Q: What does ML-r²SCAN+rVV10 give for Cs2AgCl3 (#62)?
A: The volume per atom is 33.2 Å³/atom.